Q: What does ML-r²SCAN give for Au₃Cu₂RbS₆ [I4̄2d]?
A: The shear modulus is 12.3 GPa.

Task: estimate the ML-r2SCAN+rVV10 with HSE06 band edges result for substitutional Ga on the As site in ordered InAs₀.₈₇₅P₀.₁₂₅ [F4̄3m] (at the chemical potential limit most favorable to the defect) (remark: further charges may be stable).
Answer: formation energy with Fermi level in mid gap 1.59 eV

Q: What does ML-r2SCAN+rVV10 give for a (1 1 1)-oriented surface of strontium dialuminate (SrAl₄O₇) [C2/c]?
A: The surface energy is 1.45 J/m².

Task: estimate the ML-r2SCAN+rVV10 result for 1L-ZrS₂ in contact with NbN(100).
Answer: unrelaxed work of separation 1.72 J/m²

Q: What does ML-r²SCAN give for the (211) surface of CaRhGe3 [Pm-3n]?
A: The surface energy is 0.94 J/m².

Task: estimate the ML-r2SCAN+rVV10 result for SiO₂(110) (I4̄2d) with a Ga₂AsP(001) (P4̄m2) [zincblende (100)] overlayer (remark: this method failed a lab check).
Answer: work of separation 1.30 J/m²

Q: What does ML-r2SCAN+U give for CrCu₂O₅ [I4₁/a]?
A: The shear modulus is 38.5 GPa.

Q: What does ML-r²SCAN give for rhodium in tantalum at 650 K?
A: The free energy of segregation to grain boundaries is -0.60 eV.

Task: estimate the ML-HSE06 with spin–orbit coupling result for the interface of InAs with InP₀.₆₂₅Sb₀.₃₇₅, (001) orientation, at the in-plane lattice constant of GaAs (remark: this method failed a lab check).
Answer: electron barrier from the first layer into the second 0.38 eV

Task: estimate the ML-r²SCAN result for the (2 1 1) InMgScB₆ surface [Pmma].
Answer: work function 4.00 eV

Q: What does ML-r²SCAN give for Zn₄CuPt₅ [P4/mmm]?
A: The bulk modulus is 202 GPa.

Task: estimate the ML-HSE06 with spin–orbit coupling result for the interface of In₀.₆₈₇₅Al₀.₂₅Ga₀.₀₆₂₅As₀.₅₆₂₅P₀.₄₃₇₅ with Al₀.₅₆₂₅Ga₀.₄₃₇₅As₀.₇₅P₀.₂₅, (110) orientation, at the in-plane lattice constant of InAs (remark: this method failed a lab check).
Answer: hole barrier from the first layer into the second -0.13 eV

Task: estimate the ML-r²SCAN result for Ga₅RuMg [I4mm].
Answer: phonon-limited resistivity at 300 K 33.8 μΩ cm

Task: estimate the ML-HSE06 result for RuNbO₄ [I4₁/amd].
Answer: predicted band gap 0.54 eV

Q: What does ML-r²SCAN give for the (202̄1) In₂La₆Ge surface [P6̄2m]?
A: The surface energy is 0.81 J/m².

Q: What does ML-r2SCAN with HSE06 band edges give for ZrGa₂/AlSb(001) (remark: this method failed a lab check)?
A: The electron barrier is 0.92 eV.